Learned estimates of DFT results

Ba$_2$P$_3$Si [No. 64] was studied in ML-r²SCAN+rVV10, where its ρλ equals 34.2 ×10⁻¹⁶ Ω m².
SbScRh [Pnma] was studied in ML-r²SCAN, where its 700–1350 nm absorption cross section per volume of a sphere in water in the small-particle limit equals 6.34 μm²/μm³.